ML-r2SCAN+rVV10 predicts that the Pb (111)/Sn-ended Ti2SnC (0001) interface (remark: this method failed a lab check) has a work of separation of 1.1 J/m².

ML-r2SCAN+rVV10 predicts that CuAu(101) on BaF2(111) (fluorite structure) (remark: this method failed a lab check) has a work of separation of 0.5 J/m².

ML-r2SCAN+rVV10 gives the Ta (110)/Ta-ended Ta2AlC (0001) interface (remark: this method failed a lab check) a work of separation of 5.5 J/m².

ML-r2SCAN+rVV10 predicts that the In (101)/Pt2Si (100) interface (remark: this method failed a lab check) has a work of separation of 2.2 J/m².

ML-r2SCAN+rVV10 predicts that the NiAl (110)/BeO (11−20) interface (remark: this method failed a lab check) has a work of separation of 0.6 J/m².

ML-r2SCAN+rVV10 gives the Cd (0001)/SrMoO3 (110) interface (remark: this method failed a lab check) a work of separation of 0.8 J/m².

ML-r2SCAN+rVV10 gives the Al (001)/WO2 (111) interface (remark: this method failed a lab check) a work of separation of 1.7 J/m².

ML-r2SCAN+rVV10 predicts that the Au (001)/Nb2O5 (100) interface (remark: this method failed a lab check) has a work of separation of 0.6 J/m².